Machine-learning estimates, not calculations

At the surrogate HSE06 level, the Se_Si-F_i complex in diamond cubic Si shows a complex binding energy with E_F at the valence band's top of 0.05 eV.

According to ML-predicted HSE06, S in place of one O atom next to a Na atom at an interstitial site in m-HfO2 has a defect-pair binding energy for S_O(0) + Na_i(0) → S_O–Na_i(0) of 0.34 eV.

At the estimated HSE06 level, the Cu_i-O_i complex in hexagonal GaN shows a binding energy of the neutral pair of 1.4 eV.

According to ML-HSE06, a complex of silver at a silicon site and a Hf_Si substitution in alpha-quartz SiO2 has a binding energy of the pair in charge state -1 of 0.94 eV.

According to ML-HSE06, As on Si's site next to Na on C's site in 4H-SiC (remark: shallow levels aren't counted) has a 0/-1 ionization level above the VBM of 1.71 eV.

At the surrogate HSE06 level, W substituting for Al beside Ca substituting for Al in α-Al2O3 shows a pair binding energy for a Fermi level at mid-gap of 0.56 eV.

According to ML-predicted r2SCAN, Cl_C–V_C pair in charge state -1 in C (diamond-cubic) has a migration energy of 6.73 eV.

At the estimated HSE06 level, As at a site normally held by In adjacent to one Ge atom in place of a host In atom in bixbyite In2O3 [Ia-3] shows a complex binding energy for total charge +1 of 0.17 eV.

At the estimated HSE06 level, a Na_Al substitution paired with Se on the N site in wurtzite AlN shows an energy lowering upon pairing, Na_Al(0) + Se_N(+1) → Na_Al–Se_N(+1) of 1.9 eV.

According to ML-estimated r2SCAN, the Pt interstitial with charge +4 in β-Ga2O3 has a migration barrier of 1.69 eV.

According to surrogate HSE06, Hf on Zn's site next to Sb on In's site in InGaZnO4 [P2/m] (an ordered alloy) has a charge-conserving binding energy for Hf_Zn(+2) + Sb_In(+2) + 2 e⁻ → Hf_Zn–Sb_In(+2) of -0.73 eV.

At the ML-HSE06 level, Ag on Ge's site next to interstitial Ni in α-quartz GeO2 [P3121] shows an energy lowering upon pairing, Ag_Ge(-2) + Ni_i(0) → Ag_Ge–Ni_i(-2) of 2.74 eV.

At the ML-estimated HSE06 level, Pd_int^0 in cubic BN shows a hopping barrier for long-range diffusion of 1.46 eV.

According to estimated HSE06, O substituting for Sn paired with an extra, interstitial Cl atom in tetragonal rutile SnO2 has a binding energy (positive if they attract) (between neutral defects) of 2.46 eV.

According to surrogate HSE06, Ta on Al's site next to a vacancy of Al in rhombohedral LaAlO3 (remark: shallow levels aren't counted) has a location of ε(+2/-1) above the valence band edge of 0.84 eV.

At the estimated HSE06 level, the In_Zr-Nb_Zr complex in monoclinic ZrO2 shows a binding energy (positive if they attract) (Fermi level at mid-gap) of 0.31 eV.